A machine-learned model estimated all of the following values to approximate the stated functional; they are not calculations or measurements. Some random noise has been added.

Question: For the Au-on-W substitution adjacent to an interstitial Cr atom in WSe2 (P63/mmc), what is the neutral-state binding energy in ML-estimated HSE06? Answer: 2.5 eV.
The table lists the ML-estimated HSE06 sequential binding energy (energy with which the preformed neutral cluster holds one further neutral interstitial) for an extra Zn atom between lattice sites added to a vacancy whose nearest neighbours include one Zn in silicon as about 4.29 eV.
ML-estimated HSE06 | F substituting for N and In at a site normally held by B in adjacent positions in the bulk hexagonal BN lattice | pair binding energy (neutral charge states, negative if unbound) | 5.32 eV
Evaluating the best-site segregation energy (interface minus semiconductor interior) for Mg on a host lattice site at the interface between Hf5Ge3 (Mn5Si3 type) and Si(110) (remark: an idealized interface) with ML-estimated r2SCAN gives -3.3 eV.
The value we adopt for the ML-estimated HSE06 neutral-pair binding energy (positive when the pair is more stable than its separate neutral parts) of Cr at a site normally held by Si and Ni at a site normally held by Si in adjacent positions in the Si (Fd-3m) lattice is 1.1 eV.
Q: What is the ML-estimated r2SCAN segregation energy for a single Pt interstitial at an interface site in the Ti/Ge(110) stack (remark: an idealized interface)? A: -3.10 eV.
For reference, the ML-estimated HSE06 binding energy for a single Cu interstitial next to the Zn_i defect in Hf0.5Zr0.5O2 in hafnia's polar orthorhombic form, with Hf and Zr in alternate (001) planes (remark: all defects neutral) is about 0.48 eV.
The predicted overall cluster binding energy (all species neutral, positive when more stable than the fully separated parts) for the dopant-decorated vacancy Be2PV in Si, using ML-estimated HSE06, is 4.45 eV.
When an interface between Re2P and Si(001) containing Mg on the Si sublattice (remark: an idealized interface) is treated with ML-estimated r2SCAN, the segregation energy (final minus initial energy as the dopant leaves the semiconductor interior for the best interface site) is -3.6 eV.
For a vacancy whose nearest neighbours include one P and three Be in silicon, the cluster binding energy (isolated neutral vacancy and dopants minus the neutral cluster) at the ML-estimated HSE06 level of theory is about 6.60 eV.
Note that the ML-estimated HSE06 stepwise interstitial binding energy for interstitial Cr held at a single BiV defect in germanium (remark: all defects neutral) is 2.2 eV.
ML-estimated r2SCAN | an interface between VSi2 and Ge(111) containing the B_i defect (remark: an idealized interface) | segregation energy per atom (most stable interface position minus a position inside the semiconductor) | about -4.0 eV
Going by ML-estimated HSE06, the pair binding energy (neutral charge states, negative if unbound) for Mg at a site normally held by Ga immediately neighbouring Pt at a site normally held by Ga in Ga2O3 (C2/m) should be about 0.96 eV.
Next is the nearest-neighbour pair of one Sb atom in place of a host Ga atom and the C-on-As substitution in In0.5Ga0.5As, with In and Ga in alternate (001) planes (the real alloy is mostly random), where ML-estimated HSE06 puts the binding energy (cost of moving the two defects far apart, all species neutral) at 1.3 eV.
Note that the ML-estimated r2SCAN+rVV10 work of separation after relaxation for Na(110) on TaN-ended ε-TaN-type TaN(0001) with B at 1.25 monolayer coverage where the two meet (remark: this method has passed no lab check, and failed one on pairs that react) is 1.9 J/m2.
The impurity-modified work of separation for the Ta(110)/corundum-type Al2O3(11-20) interface after the addition of 5.6 F atoms per square nanometre (remark: this method failed a lab check: a work of adhesion's change between two substrates), according to ML-estimated r2SCAN+rVV10, is about 2.35 J/m2.
